At the ML-r2SCAN+rVV10 level, Ag and Mg on each other's sites in Ag2MgSnS4 (I-42m) (charge: 0) shows an E_f (close antisite pair) of 0.22 eV.
At the ML-r2SCAN level, the AlGaN2 (10-10)/V5Si3 interface shows an interfacial energy of 2.30 J m-2.
According to ML-r2SCAN, monoclinic intermetallic VRu3Ir (P2_1/m) has an incompressibility of 315 GPa.
According to ML-r2SCAN+rVV10, Zn2SnO4 (010) [Imma] [spinel (110)] grown on Al2O3 (100) [C2/m] (remark: this method failed a lab check) has an interfacial work of separation of 1.41 J m-2.
At the ML-r2SCAN level, the (11-20) surface of V8Ir (R-3) shows a surface energy γ of 2.98 J m-2.
At the ML-r2SCAN level, cubic intermetallic NbAl10 (Fd-3m) shows an E_f of -0.09 eV per atom.
According to ML-r2SCAN+rVV10, the interface between Pt (001) and Ta-terminated Ta2N (0001) (remark: this method failed a lab check) has an interfacial work of separation of 6.44 J m-2.
According to ML-r2SCAN+rVV10, I-4 ZnIn2Se4(001) on Pnma YScO3(001) (remark: this method failed a lab check) has an interfacial work of separation of 0.95 J m-2.